ML estimates for materials that may not exist

Formula & Functional & W$_{ad}$ (unrelaxed) [J m-2] \\
\hline
monolayer HfS2 on ZrSiSe & ML-r²SCAN+rVV10 & 0.25 \\
antimonene monolayer/Pd(111) interface & ML-r²SCAN+rVV10 & 2.09 \\
PdSe$_2$ monolayer/ZrN(100) interface & ML-r²SCAN+rVV10 & 3.03 \\
monolayer PdSe2 on VN(100) & ML-r²SCAN+rVV10 & 0.94 \\